Approximate values from a learned model for known or invented materials.

According to ML-r2SCAN+rVV10, 86MgO–9GeO2–5SiO2 glass (mol%) (remark: a learned potential made the glass) has a mass density of 3.20 g/cm³. According to ML-r2SCAN with hybrid band edges, a-Nb0.9Zr0.1O2.45 on GaN (remark: a learned potential made the glass; this method failed a lab check) has a CBM of the insulator relative to the semiconductor of 0.80 eV. At the ML-DFT (r2SCAN) level, a PtSn4/Cd2SeTe(110) stack shows an interfacial energy of 0.54 J/m2. At the ML-HSE06 + SOC level, a Hg0.5625Zn0.1875Cd0.25Te/CdMgTe (Cd fraction 0.75) heterostructure on a (110) CdTe substrate (remark: this method failed a lab check) shows a VBM of the first layer relative to the second layer of 0.45 eV. At the ML-r2SCAN with HSE06's shift level, amorphous Ta66N34 oxide (remark: a learned potential made the glass; this method failed a lab check) shows a predicted optical band gap (Tauc) of 4.16 eV. According to ML-r2SCAN+rVV10, Cu(111) on top of ZrC(001) (remark: this method failed a lab check) has a work of separation (WoS) of 2.46 J/m2. According to ML-r2SCAN on a learned potential's paths, germanium vacancy migration in ScNbGe2 (space group Pmn21) (path: the easiest) has a migration energy of 0.62 eV. At the ML-BEEF-vdW, on RPBE's structures level, Zr3Zn7 (001) (space group C2/m) shows a CO adsorption energy (BEEF-vdW) of -1.31 eV. According to ML-DFT (r2SCAN), the a-SiO2/a-HfO2 interface with Ga–Y oxide interlayer (cation ratio 75:25) (remark: a learned potential made the glass; this method failed a lab check; the HfO2 is largely crystalline) has a ΔVth of -0.034 V. At the ML-HSE06 with spin-orbit coupling where it matters, over all directions level, Sr9H2RuBrN6 (space group C222) shows an electron effective mass of 4.6 m_0. According to ML-DFT (r2SCAN), a-Al2O3 with a Pb3Sr overlayer (remark: a learned potential made the glass) has a work of separation with slabs frozen at the interface geometry of 1.20 J/m2. According to ML-hybrid DFT (HSE06), Sb5Mn6O12 (space group Cmc21) has a predicted band gap of 1.42 eV.